# Neural-network predictions for known or invented materials (not first-principles results)

ML-r²SCAN with HSE06's shift run on melt-quenched amorphous 43.9Al2O3-56.1GeO2 (mol%) (remark: a learned potential made the glass; this method failed a lab check) finished: predicted optical band gap Eg from the Tauc plot = 4.60 eV
an ML model of a dielectric-dependent hybrid with spin–orbit coupling run on La0.5Y0.5InO3/Ca0.5Pb0.5Hf0.5Ti0.5O3 on KNbO3(001) (remark: this method failed a lab check) finished: valence band step from Ca0.5Pb0.5Hf0.5Ti0.5O3 to La0.5Y0.5InO3 = -0.97 eV
ML-DFT-r2SCAN run on InAgO2 in R-3m finished: mean κ_lat at 300 K with no phonon–isotope scattering (r2SCAN phonon BTE) = 21.3 W/(m·K)
ML-DFT-r2SCAN run on interface between Er and ZnTe (110) finished: interfacial energy = -2.08 J/m2
ML-r²SCAN with HSE06's shift run on amorphous Al32Bi6Lu2O60 (remark: a learned potential made the glass; this method failed a lab check) finished: predicted optical band gap Eg from the Tauc plot = 4.46 eV
ML-r²SCAN+rVV10 run on TlLaTiS4 in Fdd2 finished: CBM effective mass = 2.06 m0
an ML model of the study of a defect (r²SCAN, against HSE06's band edges) run on Al2SiO5 in P-1, no. 2, Na(i) (remark: further charges may be stable) finished: energy of formation of the defect with the Fermi energy at the gap centre, in the growth limit that favours it = 3.30 eV
ML-evGW0 run on K2SrTiS4 in I-42m finished: predicted band gap = 4.30 eV
ML-r²SCAN+rVV10 run on amorphous Si55Ca19B16Mg10 oxide (remark: a learned potential made the glass) finished: Young's modulus = 64 GPa
ML-HSE06 with spin–orbit coupling run on MgSe0.8125Te0.1875/Al0.9375Ga0.0625As0.4375P0.5625 on GaSb(001) (remark: this method failed a lab check) finished: conduction band step from MgSe0.8125Te0.1875 to Al0.9375Ga0.0625As0.4375P0.5625 = -0.67 eV
ML-GW (G0W0 from r²SCAN) run on SrV2O6 in C2/m finished: predicted band gap = 5.10 eV
ML-DFT-HSE06 run on Sr2Ge2TeO9 in P-1, no. 2, (1 0 0) slab, from the bulk band edges finished: IP = 8.05 eV
ML-DFT-r2SCAN run on CoPdZn2 in Pmm2 finished: bare plasma frequency ωpl = 4.65 eV
ML-r²SCAN+U run on VFeLaHgO6 in Pc, no. 7, Vac(La)^{×}, La-rich growth conditions finished: formation enthalpy = 9.67 eV
ML-r²SCAN with hybrid band edges run on a-Al0.9Sc0.1O0.91N0.39/monolayer MoTe2 gate stack (remark: a learned potential made the glass; this method failed a lab check) finished: conduction band step from MoTe2 to Al0.9Sc0.1O0.91N0.39 = 1.48 eV
ML-DFT-HSE06 run on N11H11FS2 in P21, no. 4 finished: predicted band gap = 3.99 eV
an ML model of a dielectric-dependent hybrid with spin–orbit coupling run on Ba0.5Pb0.5TiO3/NaSbO3 on Ba0.5Pb0.5TiO3(001) (remark: this method failed a lab check) finished: conduction band step from Ba0.5Pb0.5TiO3 to NaSbO3 = -1.18 eV
ML-r²SCAN+rVV10 with HSE06 band edges run on Al2CdSeS3 in P1, no. 1, Si(Al) (remark: further charges may be stable) finished: (0/1+) defect level above the top of the valence band = 3.16 eV
ML-DFT-r2SCAN run on GaCu2GePS3 in Cm, no. 8, (0 1 0) slab, from the bulk band edges finished: IP = 5.28 eV
ML-r²SCAN with hybrid band edges run on a-Hf0.6Ho0.4O1.31N0.33/4H-SiC gate stack (remark: a learned potential made the glass; this method failed a lab check; 4f levels left out) finished: conduction band step from 4H-SiC to Hf0.6Ho0.4O1.31N0.33 = 0.22 eV
ML-r²SCAN, quasi-harmonic to first order run on Sc5ZnNi8Ir2 in Amm2 finished: mean linear thermal expansion coefficient at 300 K from r2SCAN = 10.5 ppm/K
ML-r²SCAN on a learned potential's paths run on Y3ScIn4 in P4/mmm, In migration by the interstitial mechanism, path: the easiest finished: migration energy ΔEm = 0.42 eV
ML-DFT-r2SCAN run on Au2IrNi in Pmmn, no. 59, (0 0 1) slab finished: workfunction = 5.06 eV
an ML model of the study of adsorption in HSE06 (starting from r²SCAN's structures) run on GaSc3B4 in P4/mmm, no. 123, (1 1 0) slab finished: adsorption energy E_ads of N at the HSE06 level = -2.34 eV